To the reader: each result here is what a machine-learned model estimates the named functional would give, not a calculation or measurement. Some random noise has been added.

According to ML-predicted HSE06, the defect-pair binding energy (all species neutral, positive for attraction) for Te at a site normally held by Ge adjacent to one Ag atom in an interstitial position in Ge (Fd-3m) equals 0.4 eV.
Turning to the Al interstitial where TaRu (relaxed from COD 1523017) meets Si(111) (remark: an idealized interface), the ML-predicted r2SCAN segregation energy per atom (most stable interface position minus a position inside the semiconductor) amounts to about -2.3 eV.
We report the ML-predicted HSE06 neutral-pair binding energy (positive when the pair is more stable than its separate neutral parts) for interstitial B as a nearest neighbour of Ru at a site normally held by Ge in SiGe as 1.6 eV.
The ML-predicted HSE06 prediction for the pair binding energy (neutral charge states, negative if unbound) of the 1NN complex of an interstitial Co atom with one Na atom in place of a host In atom in InP (F-43m) is about 2.3 eV.
Density functional theory with ML-predicted HSE06 puts the neutral-interstitial binding energy for the defect in Si (Fd-3m) made by adding a single Ru interstitial to the vacancy-dopant cluster Te3V at 1.3 eV.
Applied to a single Cl interstitial bound to the dopant-decorated vacancy Mg4V in Si, ML-predicted HSE06 gives the trapping energy (energy released when the neutral cluster binds one more neutral interstitial) as 5.63 eV.
Next is O substituting for N and the Mo_i defect on neighbouring sites in BN (F-43m), where ML-predicted HSE06 puts the neutral binding energy (referenced to the two isolated neutral defects, positive if pairing is favoured) at 2.6 eV.
If ML-predicted HSE06 is used for a single Mn interstitial and As substituting for O in adjacent positions in the HfO2 (P21/c) lattice, the resulting binding energy (neutral pair relative to its separate neutral parts, positive if bound) is 3.4 eV.
Note on an extra Co atom between lattice sites at an interface site in the amorphous Y0.8Al0.2O1.5/Si(001) stack (remark: an idealized interface; a learned potential made the glass): segregation energy (energy change on moving the dopant from inside the semiconductor to its most stable interface site) with ML-predicted r2SCAN is 0.0 eV.
System: the Ru(0001)/SrO(110) (rock salt structure) boundary decorated with 1.8e14 atoms/cm² of C (remark: this method failed a lab check: a work of adhesion's change between two substrates); functional: ML-predicted r2SCAN+rVV10; relaxed work of separation (cost per unit area of detaching the film, with the impurity on the more favourable face): 1.39 J/m².
ML-predicted r2SCAN | Pd at an interstitial site at the buried interface of amorphous CaO-covered Si(001) (remark: an idealized interface; a learned potential made the glass) | segregation energy (best interface site versus semiconductor bulk, negative values favour pile-up) | -0.2 eV
Modelling the Te-on-S substitution directly beside the Co interstitial in MoS2 (P63/mmc) with ML-predicted HSE06, one finds that the binding energy (neutral pair relative to its separate neutral parts, positive if bound) is 0.23 eV.
At the ML-predicted r2SCAN level, the relaxed adhesion energy (work per area to split the interface, minimized over which surface keeps the impurity) for Hf(0001) on HfO2(111) (baddeleyite structure) with N at 0.61 monolayer coverage trapped beneath the film (remark: not checked against measurements) is 1.85 J/m².
Evaluating the work of separation for the Ag(111)/La2SiO5(-101) (X1 oxyorthosilicate structure) boundary decorated with O at 11.7 atoms per nm² (remark: not checked against measurements) with ML-predicted r2SCAN gives 0.70 J/m2.
For a system consisting of an interstitial Mn atom attached to a complex of one vacancy and two C on adjoining lattice sites in Ge (Fd-3m), the ML-predicted HSE06 interstitial trapping energy (energy before capture minus energy after, neutral charge states throughout) is about 4.5 eV.
ML-predicted r2SCAN predicts the work of separation (relaxed separated slabs minus the joined interface, per unit area, with the impurity on its preferred side) for an interface holding C at 0.73 monolayer coverage between W(110) and α-cristobalite-type SiO2(111) (remark: not checked against measurements) to be about 0.71 J/m².
The ML-predicted r2SCAN+rVV10 result for the work of separation (relaxed, with the impurity staying on whichever surface gives the lower energy) of rock salt-type VN(110) covered first with 5.6e14 O atoms per square centimetre and then with Cu(001) (remark: this method has passed no lab check, and failed one on pairs that react) is 1.7 J/m2.
[ML-predicted HSE06] The pair binding strength (energy by which the neutral pair lies below its separate neutral constituents) for the 1NN complex of the Ru_i defect with Se on a host lattice site in germanium is 1.4 eV.
